formula & space group & theory & direct optical absorption coefficient α at λ = 589 nm [per μm] \\
\hline
ScAlSiO$_5$ & Pna2$_1$ & ML-r²SCAN shifted to the HSE06 gap & 0.0 \\